Surrogate-model predictions

Ga(010)/fluorite-structured CoSi2(110) by ML-r2SCAN+rVV10 (remark: this method has passed no lab check, and failed one on pairs that react) => W_sep 2.42 J m⁻²
tetragonal YSi2(001) covered by MnAs(10-10) by ML-r2SCAN+rVV10 => W_sep 1.56 J m⁻²
Pnma Cd2GeAs4(001) on Pca21 HfO2(100) by ML-r2SCAN+rVV10 => W_sep 0.65 J m⁻²
TaNi2(001) covered by Y2BiO2(103) by ML-r2SCAN+rVV10 => W_sep 2.36 J m⁻²
Fm-3m LaSb(100) on P4132 Ta3Al2C(100) by ML-r2SCAN+rVV10 => W_sep 2.06 J m⁻²
BaGeO3(001) covered by Ca2Si(001) by ML-r2SCAN+rVV10 => W_sep 0.81 J m⁻²
MnO2(110) covered by ZrS3(001) by ML-r2SCAN+rVV10 => W_sep 0.37 J m⁻²
Pm-3m TbHg(100) on P4/mmm BaNb4O6(001) by ML-r2SCAN+rVV10 => W_sep 2.3 J m⁻²